Estimates, from a fitted model

For each compound: ML-estimated highest phonon frequency [cm⁻¹]; ML-estimated thermal conductivity [W/m·K]
GaH10N2Cl5O, 2800 1.0
SmSO4, 1100 3.1
Dy2MnNiO6, 650 2.7
K2BeRu2O6, 900 2.7
Ga2Lu2O22P6Sr, 1200 2.5
Gd3TaO7, 840 1.2
AlLi2O8Yb3, 760 3.8
Nb2Cu4O9, 840 2.7
Al0.178Yb0.712B2, 930 20
Rb3NaCr2O8, 940 1.5
VRbOF4 (Pnma), 1000 1.0
P0.6Ga1.4O3, 1100 3.9
NiLi2S8W2, 500 1.8
Ca3ZnTa2O9 (P-3m1), 840 2.0
Be2ZnP2, 560 8
CsAgC1.99In0.01, 2000 2.9